These calculated values have been blurred a little, so none is exact

C (Fd-3m), nearest-neighbour pair of B at a site normally held by C and O at a site normally held by C by approximate HSE06 → binding energy of the pair in charge state -2 0.4 eV
monoclinic ZrO2, complex of germanium at a zirconium site and a Ge_Zr substitution by approximate HSE06 → energy released by the reaction Ge_Zr(-2) + Ge_Zr(-2) → Ge_Zr–Ge_Zr(-4) -0.44 eV